# Values estimated by a neural network (not first-principles results)

[ML-r²SCAN+rVV10] amorphous La63H25B12 (2.052 g/cm3) (remark: a learned potential made the glass): Young's modulus (Y) = 39 GPa